Surrogate-model predictions

Compound & Space group & Case & Method & Result \\
\hline
diamond cubic Si & - & Ag at a substitutional site paired with Fe at an interstitial site & ML-estimated DFT-HSE06 & pairing energy ((Ag$_\text{Si}$-Fe$_\text{i}$)$^{•}$ from Ag$_\text{Si}^{×}$ + Fe$_\text{i}^{•}$, energy cost of separating the pair) 0.87 eV \\
tetragonal SrTiO$_3$ & - & Mo substituting for Sr paired with antisite O on the Ti sublattice & ML-predicted DFT-HSE06 & pairing energy ((Mo$_\text{Sr}$-O$_\text{Ti}$)$^{••••}$ from Mo$_\text{Sr}^{••••}$ + O$_\text{Ti}^{×}$, energy cost of separating the pair) 0.51 eV \\
rutile SnO$_2$ & - & N substituting for O paired with H at an interstitial site & ML-estimated DFT-HSE06 & pairing energy ((N$_\text{O}$-H$_\text{i}$)$^{••••••}$ from N$_\text{O}^{•••••}$ + H$_\text{i}^{•}$, energy cost of separating the pair) -1.22 eV \\
monoclinic ordered Hf$_{0.5}$Zr$_{0.5}$O$_2$ & Pc, #7 & S substituting for O paired with C at an interstitial site, long-range-ordered alloy & ML-estimated DFT-HSE06 & pairing energy ((S$_\text{O}$-C$_\text{i}$)$^{••••••••}$ from S$_\text{O}^{••••}$ + C$_\text{i}^{••••}$, energy cost of separating the pair) -1.86 eV \\
α-Al$_2$O$_3$ & - & Hf substituting for Al paired with N at an interstitial site & estimated DFT-HSE06 & pairing energy ((Hf$_\text{Al}$-N$_\text{i}$)′ from Hf$_\text{Al}^{×}$ + N$_\text{i}$′, energy cost of separating the pair) 1.05 eV \\
cubic BN & F-43m, #216 & In substituting for B paired with Si substituting for B & estimated DFT-HSE06 & pairing energy ((In$_\text{B}$-Si$_\text{B}$)$^{•}$ from In$_\text{B}^{×}$ + Si$_\text{B}^{•}$, energy cost of separating the pair) -0.17 eV \\
2H-WS$_2$ & P6$_3$/mmc, #194 & O substituting for S paired with F at an interstitial site & surrogate DFT-HSE06 & pairing energy ((O$_\text{S}$-F$_\text{i}$)′ from O$_\text{S}^{×}$ + F$_\text{i}$′, energy cost of separating the pair) 0.29 eV \\
4H-SiC & P6$_3$mc, #186 & Sb substituting for Si paired with Te substituting for Si & ML-DFT-HSE06 & pairing energy ((Sb$_\text{Si}$-Te$_\text{Si}$)$^{×}$ from Sb$_\text{Si}^{•}$ + Te$_\text{Si}^{×}$ + e⁻, energy cost of separating the pair) 0.09 eV \\
ceria (CeO2) & Fm-3m & F on O's site next to Sr on Ce's site & estimated DFT-HSE06 & pairing energy ((F$_\text{O}$-Sr$_\text{Ce}$)$^{•}$ from F$_\text{O}^{•}$ + Sr$_\text{Ce}^{×}$, energy cost of separating the pair) 0.44 eV \\
orthorhombic HfO$_2$ & Pca2$_1$, #29 & F substituting for O paired with Li at an interstitial site & ML-estimated DFT-HSE06 & pairing energy (Fermi level in the middle of the gap, energy cost of separating the pair) -0.13 eV \\
2H-MoS$_2$ & - & W substituting for Mo paired with O at an interstitial site & ML-predicted DFT-HSE06 & pairing energy (neutral defects, energy cost of separating the pair) -0.04 eV \\
wurtzite GaN & - & vacancy on the N sublattice paired with the Ga self-interstitial & ML-estimated DFT-HSE06 & pairing energy ((V$_\text{N}$-Ga$_\text{i}$)$^{•••}$ from V$_\text{N}^{•}$ + Ga$_\text{i}^{••}$, energy cost of separating the pair) 1.27 eV \\
rhombohedral LaAlO$_3$ & - & Be substituting for Al paired with Sr substituting for La & estimated DFT-HSE06 & pairing energy (neutral defects, energy cost of separating the pair) 0.69 eV \\
A-type La$_2$O$_3$ & - & Mg substituting for La paired with Si substituting for La & ML-predicted DFT-HSE06 & pairing energy ((Mg$_\text{La}$-Si$_\text{La}$)′′ from Mg$_\text{La}$′ + Si$_\text{La}$′, energy cost of separating the pair) 0.19 eV \\
alpha-quartz GeO2 & P3121 & F on O's site next to Se on O's site & estimated DFT-HSE06 & pairing energy ((F$_\text{O}$-Se$_\text{O}$)′ from F$_\text{O}$′ + Se$_\text{O}^{×}$, energy cost of separating the pair) 0.85 eV \\
bixbyite In$_2$O$_3$ & - & S substituting for O paired with Na at an interstitial site & surrogate DFT-HSE06 & pairing energy ((S$_\text{O}$-Na$_\text{i}$)$^{•••}$ from S$_\text{O}^{••}$ + Na$_\text{i}^{•}$, energy cost of separating the pair) -0.52 eV \\
MgO & Fm-3m & La on Mg's site next to interstitial Li & estimated DFT-HSE06 & pairing energy (Fermi level at the conduction band minimum, energy cost of separating the pair) 0.15 eV \\
zinc-blende AlAs & F-43m, #216 & C substituting for As paired with Na at an interstitial site & estimated DFT-HSE06 & pairing energy (neutral defects, energy cost of separating the pair) 2.49 eV \\
sinoite (Si$_2$N$_2$O) & - & antisite N on the O sublattice paired with Ti substituting for Si & ML-estimated DFT-HSE06 & pairing energy ((N$_\text{O}$-Ti$_\text{Si}$)′ from N$_\text{O}$′ + Ti$_\text{Si}^{×}$, energy cost of separating the pair) 0.08 eV \\
zinc-blende InP & F-43m & Ga on In's site next to interstitial Cu & surrogate DFT-HSE06 & pairing energy (neutral defects, energy cost of separating the pair) 0.08 eV \\
w-AlN & - & Ca substituting for Al paired with Cl at an interstitial site & ML-estimated DFT-HSE06 & pairing energy ((Ca$_\text{Al}$-Cl$_\text{i}$)′ from Ca$_\text{Al}$′ + Cl$_\text{i}^{×}$, energy cost of separating the pair) 0.59 eV \\
cubic CaF$_2$ & Fm-3m, #225 & N substituting for F paired with Li at an interstitial site & estimated DFT-HSE06 & pairing energy ((N$_\text{F}$-Li$_\text{i}$)$^{•••}$ from N$_\text{F}^{••}$ + Li$_\text{i}^{•}$, energy cost of separating the pair) -0.75 eV \\
monoclinic ZrO2 & P21/c & Cd on Zr's site next to Mn on Zr's site & surrogate DFT-HSE06 & pairing energy ((Cd$_\text{Zr}$-Mn$_\text{Zr}$)$^{•••}$ from Cd$_\text{Zr}^{•}$ + Mn$_\text{Zr}^{••}$, energy cost of separating the pair) 0.04 eV \\
zinc-blende GaAs & F-43m, #216 & F at an interstitial site paired with Li at an interstitial site & ML-estimated DFT-HSE06 & pairing energy (Fermi level at the valence band maximum, energy cost of separating the pair) 0.11 eV \\
zircon-type HfSiO$_4$ & - & Mg substituting for Si paired with P substituting for Si & estimated DFT-HSE06 & pairing energy ((Mg$_\text{Si}$-P$_\text{Si}$)′′′′′ from Mg$_\text{Si}$′′ + P$_\text{Si}$′′′, energy cost of separating the pair) -1.49 eV \\
monoclinic InGaZnO$_4$ & P2/m, #10 & Ta substituting for Zn paired with a vacancy on the O sublattice, long-range-ordered alloy & ML-estimated DFT-HSE06 & pairing energy ((Ta$_\text{Zn}$-V$_\text{O}$)$^{•}$ from Ta$_\text{Zn}^{•}$ + V$_\text{O}^{×}$, energy cost of separating the pair) 0.21 eV \\